| Compound | Theory | Remark | Separation work [J/m^2] |
|---|---|---|---|
| bilayer Sn2As2Se5 | ML-r2SCAN+rVV10 | this method failed a lab check | 0.335 |
| two-layer Ni2MoTe2 | ML-r2SCAN+rVV10 | this method failed a lab check | 0.381 |
| bilayer black phosphorus | ML-r2SCAN+rVV10 | this method failed a lab check | 0.374 |
| two-layer GaTeBr | ML-r2SCAN+rVV10 | this method failed a lab check | 0.207 |
| bilayer AgSbP2Se6 (group 148) | ML-r2SCAN+rVV10 | this method failed a lab check | 0.270 |
| two-layer VRuTe4 | ML-r2SCAN+rVV10 | this method failed a lab check | 0.383 |
| bilayer Sb2O5 | ML-r2SCAN+rVV10 | this method failed a lab check | 0.475 |
| bilayer NbTe2 | ML-r2SCAN+rVV10 | this method failed a lab check | 0.452 |
| two-layer CrPSe4 | ML-r2SCAN+rVV10 | this method failed a lab check | 0.266 |
| two-layer MgAl2Te4 | ML-r2SCAN+rVV10 | this method failed a lab check | 0.226 |
| two-layer SnTi2S6 | ML-r2SCAN+rVV10 | this method failed a lab check | 0.291 |
| two-layer Nb3WSe8 | ML-r2SCAN+rVV10 | this method failed a lab check | 0.371 |
| two-layer CsNi5Cl11 | ML-r2SCAN+rVV10 | this method failed a lab check | 0.231 |
| two-layer TiTeSe | ML-r2SCAN+rVV10 | this method failed a lab check | 0.331 |
| bilayer WO2 | ML-r2SCAN+rVV10 | this method failed a lab check | 0.432 |
| bilayer TiGeTe | ML-r2SCAN+rVV10 | this method failed a lab check | 0.462 |
| two-layer P2SO6 | ML-r2SCAN+rVV10 | this method failed a lab check | 0.230 |
| two-layer In2Se5 | ML-r2SCAN+rVV10 | this method failed a lab check | 0.317 |
| bilayer TiNbSe4 | ML-r2SCAN+rVV10 | this method failed a lab check | 0.356 |
| Sb2S3 bilayer (space group No. 2) | ML-r2SCAN+rVV10 | this method failed a lab check | 0.291 |
| bilayer PdSe2O6 | ML-r2SCAN+rVV10 | this method failed a lab check | 0.397 |
| two-layer NbO2I | ML-r2SCAN+rVV10 | this method failed a lab check | 0.267 |
| two-layer SiAs | ML-r2SCAN+rVV10 | this method failed a lab check | 0.257 |
| two-layer Hg3BiSe4I | ML-r2SCAN+rVV10 | this method failed a lab check | 0.359 |
| two-layer NbCrS4 | ML-r2SCAN+rVV10 | this method failed a lab check | 0.339 |
| two-layer TaSe2 | ML-r2SCAN+rVV10 | this method failed a lab check | 0.359 |
| two-layer HfNCl | ML-r2SCAN+rVV10 | this method failed a lab check | 0.251 |
| CdBr2 bilayer (space group No. 166) | ML-r2SCAN+rVV10 | this method failed a lab check | 0.185 |
| two-layer HgBi2Se2S2 | ML-r2SCAN+rVV10 | this method failed a lab check | 0.406 |
| two-layer InO(OH) | ML-r2SCAN+rVV10 | this method failed a lab check | 0.686 |
| two-layer Bi2Se3 | ML-r2SCAN+rVV10 | this method failed a lab check | 0.287 |
| bilayer Zr2SbSe2 | ML-r2SCAN+rVV10 | this method failed a lab check | 0.372 |